Machine-learning estimates, not calculations

Within surrogate r2SCAN+rVV10, a LuMg(100) [Pm-3m]/TiRu(111) [Pm-3m] stack is found to have a work of separation of 4.4 J/m2.
Within surrogate r2SCAN+rVV10, a Nb5Ge3(110) [I4/mcm]/AlInAs2(112) [P-4m2] [zincblende (110)] stack (remark: this method failed a lab check: work of separation) is found to have a work of separation of 2.2 J/m2.
Within surrogate r2SCAN+rVV10, a Mg(0001) [P6_3/mmc]/InP(111)B [F-43m] stack (remark: this method failed a lab check: work of separation) is found to have a work of separation of 1.3 J/m2.
Within surrogate r2SCAN+rVV10, P63/mmc Ho(10-11) on P4/nmm BaHI(001) (remark: this method failed a lab check: work of separation) is found to have a work of separation of 0.5 J/m2.
Within surrogate r2SCAN+rVV10, a HfB12(110) [Fm-3m]/AlTi4N3(0001) [P6_3/mmc] stack is found to have a work of separation of 5.6 J/m2.
Within surrogate r2SCAN+rVV10, Ce(001) bonded to fluorite-type CoSi2(111) (remark: this method has passed no lab check, and failed one on pairs that react) is found to have a work of separation of 3.7 J/m2.
Within surrogate r2SCAN+rVV10, a TaMoN(001) [P4/nmm]/ZrRh3(100) [Pm-3m] stack is found to have a work of separation of 3 J/m2.
Within surrogate r2SCAN+rVV10, a Ru(10-10) [P6_3/mmc]/B(11-20) [R-3m] stack (remark: this method failed a lab check: work of separation) is found to have a work of separation of 4.5 J/m2.
Within surrogate r2SCAN+rVV10, a TiH2(101) [I4/mmm]/ZnGa2Se4(001) [I-4] stack (remark: this method failed a lab check: work of separation) is found to have a work of separation of 1.1 J/m2.
TiN(001) bonded to rock salt-type TiC(110) was studied in surrogate r2SCAN+rVV10 (remark: this method has passed no lab check, and failed one on pairs that react), where its work of separation equals 3.1 J/m2.
a Ta5Si3(110) [I4/mcm]/K2SiF6(110) [Fm-3m] stack was studied in surrogate r2SCAN+rVV10 (remark: this method failed a lab check: work of separation), where its work of separation equals 0.4 J/m2.
a VTc(100) [Pm-3m]/GeTe(110) [Fm-3m] stack was studied in surrogate r2SCAN+rVV10 (remark: this method failed a lab check: work of separation), where its work of separation equals 3.2 J/m2.
an Ir(111) [Fm-3m]/NiS(10-11) [R3m] stack was studied in surrogate r2SCAN+rVV10, where its work of separation equals 2.7 J/m2.
a TiW(110) [Fd-3m] [bcc (110)]/BiAlO3(11-20) [R3c] stack was studied in surrogate r2SCAN+rVV10 (remark: this method failed a lab check: work of separation), where its work of separation equals 3.8 J/m2.
a NbN(10-11) [P-6m2]/SrP(10-10) [P-62m] stack was studied in surrogate r2SCAN+rVV10 (remark: this method failed a lab check: work of separation), where its work of separation equals 2.4 J/m2.
Within surrogate r2SCAN+rVV10, an AuZn(110) [Pm-3m]/HfGeTe4(010) [Cmc2_1] stack (remark: this method failed a lab check: work of separation) is found to have a work of separation of 0.6 J/m2.
a CoAl(110) [Pm-3m]/NiSi(001) [Pnma] stack was studied in surrogate r2SCAN+rVV10, where its work of separation equals 3.6 J/m2.
a Ta(100) [Im-3m]/LaRh(010) [Cmcm] stack was studied in surrogate r2SCAN+rVV10, where its work of separation equals 2.5 J/m2.
Within surrogate r2SCAN+rVV10, Im-3m Cr(100) on P-3m1 Ag2F(10-10) is found to have a work of separation of 2.9 J/m2.
Pm-3m TmAu(110) on I-42d CuBSe2(101) was studied in surrogate r2SCAN+rVV10 (remark: this method failed a lab check: work of separation), where its work of separation equals 1.9 J/m2.
Within surrogate r2SCAN+rVV10, a TiH2(112) [I4/mmm]/WB(001) [I4_1/amd] stack is found to have a work of separation of 3.1 J/m2.
Within surrogate r2SCAN+rVV10, an YGa2(10-11) [P6/mmm]/TiAl(001) [P4/mmm] stack is found to have a work of separation of 3.2 J/m2.
an YSe(100) [Fm-3m]/MgPd(110) [Pm-3m] stack was studied in surrogate r2SCAN+rVV10, where its work of separation equals 1.3 J/m2.
Fe(110) bonded to C49-type ZrSi2(001) was studied in surrogate r2SCAN+rVV10 (remark: this method has passed no lab check, and failed one on pairs that react), where its work of separation equals 3.7 J/m2.